Surrogate-model predictions

rutile GeO2, Sb hopping between interstitial positions, q = -1 by ML-predicted hybrid DFT (HSE06) -> migration barrier 1.2 eV
fluorite-type CaF2, Si hopping between interstitial positions, q = +4 by ML-hybrid DFT (HSE06) -> migration barrier 2.3 eV
4H-CSi (P63mc, no. 186), Ta at the C position next to an interstitial Be atom (Ta(C)–Be(i)) by ML-estimated hybrid DFT (HSE06) -> association energy for Ta(C) (q = +1) + Be(i) (q = 0) ⇌ (Ta(C)–Be(i)) (q = +1) (> 0 is attractive) 0.92 eV
monoclinic HfO2 (P21/c), I on O's site next to Sn on Hf's site by ML-hybrid DFT (HSE06) (remark: shallow levels aren't counted) -> Ec − ε(+/−) 1.47 eV
zinc-blende ZnS (F-43m), C on S's site next to Lu on Zn's site by ML-hybrid DFT (HSE06) -> association energy for C(S) (q = -1) + Lu(Zn) (q = +1) ⇌ (C(S)–Lu(Zn)) (q = 0) (> 0 is attractive) 1.04 eV
alpha-Al2O3 (R-3c, no. 167), Be at the Al position next to Sn at the Al position (BeAl–SnAl) by ML-hybrid DFT (HSE06) (remark: shallow levels aren't counted) -> ε(2+/+) − Ev 0.48 eV
monoclinic ZrO2 (P21/c), Hf on Zr's site next to W on Zr's site by surrogate hybrid DFT (HSE06) -> association energy for Hf(Zr) (q = 0) + W(Zr) (q = +1) ⇌ (Hf(Zr)–W(Zr)) (q = +1) (> 0 is attractive) 0.03 eV
wurtzite AlN (P63mc, no. 186), Si at the Al position next to W at the Al position (SiAl–WAl) by estimated hybrid DFT (HSE06) -> association energy for neutral pair from neutral constituents (> 0 is attractive) 1.45 eV
2H-S2W (P63/mmc, no. 194), N at the S position next to an interstitial Ni atom (N(S)–Ni(i)) by ML-predicted hybrid DFT (HSE06) -> association energy for neutral pair from neutral constituents (> 0 is attractive) 1.35 eV
bromellite (BeO), Ni at the Be position next to an interstitial Na atom (Ni(Be)–Na(i)) by ML-hybrid DFT (HSE06) -> association energy for neutral pair from neutral constituents (> 0 is attractive) 3.7 eV
β-Ga2O3, Ga-on-O antisite next to Y at the Ga position (GaO–YGa) by ML-hybrid DFT (HSE06) (remark: shallow levels aren't counted) -> ε(3+/+) − Ev 2.55 eV
wurtzite GaN, Ge at the Ga position next to Mn at the Ga position (GeGa–MnGa) by ML-predicted hybrid DFT (HSE06) -> association energy for Ge(Ga) (q = +1) + Mn(Ga) (q = -1) ⇌ (Ge(Ga)–Mn(Ga)) (q = 0) (> 0 is attractive) 0.52 eV
CuAu-I ordered In0.5Ga0.5As, La at the Ga position next to an interstitial Ni atom (La(Ga)–Ni(i)), ordered alloy by ML-estimated hybrid DFT (HSE06) -> association energy for Fermi level at the valence band maximum (> 0 is attractive) 0.14 eV
zinc-blende CdTe (F-43m), Br on Te's site next to C on Te's site by estimated hybrid DFT (HSE06) -> association energy for neutral pair from neutral constituents (> 0 is attractive) 1.23 eV
zinc-blende AsGa, Re hopping between interstitial positions, q = +2 by surrogate DFT (r2SCAN) -> migration barrier 1.25 eV
monoclinic ordered Hf0.5Zr0.5O2 (Pc, no. 7), Ba at the Zr position next to C at the Zr position (BaZr–CZr), ordered alloy by surrogate hybrid DFT (HSE06) (remark: shallow levels aren't counted) -> ε(0/2−) − Ev 1.9 eV
bixbyite In2O3 (Ia-3, no. 206), Mo at the In position next to S at the O position (MoIn–SO) by ML-predicted hybrid DFT (HSE06) -> association energy for neutral pair from neutral constituents (> 0 is attractive) 0.27 eV
hafnon (HfO4Si), C at the Hf position next to Re at the Hf position (CHf–ReHf) by ML-hybrid DFT (HSE06) -> association energy for C(Hf) (q = -2) + Re(Hf) (q = -2) ⇌ (C(Hf)–Re(Hf)) (q = -4) (> 0 is attractive) 0.72 eV
cubic Y2O3 (Ia-3), Al on Y's site next to Mn on Y's site by ML-predicted hybrid DFT (HSE06) (remark: shallow levels aren't counted) -> Ec − ε(+/0) 3.86 eV
tetragonal OSn, Mg hopping between interstitial positions, q = +2 by ML-predicted hybrid DFT (HSE06) -> migration barrier 0.66 eV
diamond-cubic Ge (Fd-3m), Ga on Ge's site next to interstitial O by ML-estimated hybrid DFT (HSE06) -> association energy for Ga(Ge) (q = -1) + O(i) (q = 0) ⇌ (Ga(Ge)–O(i)) (q = -1) (> 0 is attractive) 0.12 eV
β-N4Si3, Fe at the Si position next to Re at the Si position (FeSi–ReSi) by ML-estimated hybrid DFT (HSE06) (remark: shallow levels aren't counted) -> ε(−/2−) − Ev 4.1 eV
diamond cubic Si (Fd-3m), interstitial Cr next to interstitial Cu by ML-estimated hybrid DFT (HSE06) -> association energy for Fermi level at the valence band maximum (> 0 is attractive) -0.09 eV
periclase (MgO), As at the Mg position next to a Mg vacancy defect (AsMg–VMg) by ML-estimated hybrid DFT (HSE06) (remark: shallow levels aren't counted) -> Ec − ε(2+/+) 6.35 eV